Task: estimate the ML-r2SCAN result for AuAlPd₃ in P2₁/m, #11.
Answer: imaginary part of the dielectric constant at a wavelength of 633 nm 16.8

Q: What does ML-r2SCAN give for Pt₄CuS₈ in F4̄3m, #216?
A: The imaginary part of the dielectric constant at a wavelength of 633 nm is 10.9.

Q: What does ML-r2SCAN give for Cu2NiPt in P-3m1?
A: The imaginary part of the dielectric constant at a wavelength of 633 nm is 19.0.

Task: estimate the ML-r2SCAN result for MgCa₃Ba₂ in Cmmm, #65.
Answer: imaginary part of the dielectric constant at a wavelength of 633 nm 6.1

Q: What does ML-r2SCAN give for Al₁₂Pd₅La₂ in R3̄m, #166?
A: The imaginary part of the dielectric constant at a wavelength of 633 nm is 27.3.

Q: What does ML-r²SCAN+rVV10 give for CoAg₄I₃Te₈ in R3̄m, #166?
A: The imaginary part of the dielectric constant at a wavelength of 633 nm is 16.1.

Task: estimate the ML-r2SCAN result for In₅CoHf in P4/mmm, #123.
Answer: imaginary part of the dielectric constant at a wavelength of 633 nm 25.1

Task: estimate the ML-r2SCAN result for Sc21AlFe14Si28Mo in C2.
Answer: imaginary part of the dielectric constant at a wavelength of 633 nm 19.0

Task: estimate the ML-r2SCAN result for In₄Pd₂MgCa in Amm2, #38.
Answer: imaginary part of the dielectric constant at a wavelength of 633 nm 18.7

Task: estimate the ML-r2SCAN result for Cu₄U₃Y₃Ge₈ in C2/m, #12.
Answer: imaginary part of the dielectric constant at a wavelength of 633 nm 20.7

Q: What does ML-r2SCAN give for Pd₂Mo₄CuC in P4/mmm, #123?
A: The imaginary part of the dielectric constant at a wavelength of 633 nm is 30.5.

Q: What does ML-r2SCAN give for CaErPd2In4 in Amm2?
A: The imaginary part of the dielectric constant at a wavelength of 633 nm is 18.5.